Estimates, from a fitted model

# ML-estimated lattice parameter a [Å]; ML-estimated average atomic volume [Å³/atom]; ML-estimated formation enthalpy [eV/atom]
Ba0.1Sr0.9Ga2Te4 (I4/mcm, no. 140) | 8.87, 32.7, -0.87
ZnFe1.53Ga0.47O4 (Fd-3m, no. 227) | 8.26, 10.56, -1.85
I-43d Hf3Co3F4 | 6.68, 13.13, -1.98
Fe2.5Sc0.5P (I-4, no. 82) | 8.43, 12.35, -0.61
Pb0.95Cd0.05Te (Fm-3m, no. 225) | 6.62, 33.2, -0.36
Mn0.3Cr0.2F3.8 (Pm-3m, no. 221) | 6.92, 13.39, -1.77
CdMn6Ge6 (P6/mmm, no. 191) | 5.553, 14.99, -0.12
Pm-3n Nb3.58Ge0.42 | 6.58, 17.72, -0.15
PbNi2Sc2 (P4/mbm, no. 127) | 7.27, 17.69, -0.52
Fm-3m Ca2InTaS6 | 8.43, 21.8, -1.52
Sm2SiPd2 (P4/mbm, no. 127) | 7.64, 20.9, -0.96
R-3 Mn1.63Co1.37TeO6 | 8.19, 11.52, -1.61
Al0.1Ni0.9 (Fm-3m, no. 225) | 7.01, 11.11, -0.18
Zn0.8Hg0.2S (F-43m, no. 216) | 5.419, 20.7, -0.85
Rb10Ge3 (P63/m, no. 176) | 9.82, 53.1, -0.12
R-3m Pb1.95Rh3.06Ir0.01Co0.0006Ni0.0094S1.97 | 6.162, 18.48, -0.39
P-3m1 V1.1Se0.28O1.72 | 4.289, 11.21, -2.31
Pm-3m Mn3Cu0.24Co0.76N0.88 | 3.873, 11.55, -0.26
Sn3V2La3 (P63/mcm, no. 193) | 7.56, 26.5, -0.60
As2Be2Sr (P-3m1, no. 164) | 3.969, 19.05, -0.74
I4/mcm Pr6Fe13Ge | 7.75, 17.94, -0.10
R-3m Sm2GeI2 | 4.303, 33.6, -1.38
PrAl2Au2 (I4/mmm, no. 139) | 4.396, 20.0, -0.75
CaCs4As2 (R-3m, no. 166) | 6.67, 43.4, -0.67
IrZn3 (Im-3, no. 204) | 4.899, 14.12, -0.25
Fd-3m ZrWV | 7.59, 17.60, -0.08